Task: estimate the ML-r2SCAN+rVV10 result for monoclinic CuPSe4 [C2/c].
Answer: elastic stiffness C11 46 GPa

Q: What does ML-r2SCAN give for triclinic Dy8Tb3O16 [P1]?
A: The elastic stiffness C11 is 238 GPa.

Task: estimate the ML-r2SCAN result for tetragonal Ta2Ni2Zn [P4/mbm].
Answer: elastic stiffness C11 313 GPa

Q: What does ML-r2SCAN give for Rh2CoAl2B2 [Cmmm]?
A: The elastic stiffness C11 is 362 GPa.